Machine-learning estimates, not calculations

ML-HSE predicts that Sb on Si's site next to a vacancy of Si in 4H-SiC (P63mc) has a binding energy (positive if they attract) (between neutral defects) of 2.6 eV.
ML-predicted HSE gives the complex formed by interstitial F and interstitial F in ZnO a binding energy (positive if they attract) (F_i(-1) + F_i(-1) → F_i–F_i(-2)) of -0.06 eV.
estimated HSE gives the complex formed by an As atom occupying an O lattice site and a Zn atom occupying an Al lattice site in α-Al2O3 a binding energy (positive if they attract) (As_O(+3) + Zn_Al(0) → As_O–Zn_Al(+3)) of 2.67 eV.
ML-estimated HSE predicts that the complex formed by a Fe atom occupying a Zr lattice site and a Sc atom occupying a Zr lattice site in m-ZrO2 (remark: shallow levels aren't counted) has a transition level above valence band (+2/+1) of 0.22 eV.
ML-predicted HSE predicts that the complex formed by an Al atom occupying a Hf lattice site and an As atom occupying a Hf lattice site in baddeleyite-type HfO2 (remark: shallow levels aren't counted) has a transition level above valence band (0/-2) of 3.49 eV.
ML-HSE gives the complex formed by a substitutional S atom and interstitial vanadium in Ge a binding energy (positive if they attract) (between neutral defects) of 1.42 eV.
surrogate HSE gives the complex formed by a substitutional Pd atom and interstitial Mn in Si (remark: shallow levels aren't counted) a transition level above valence band (0/-1) of 0.99 eV.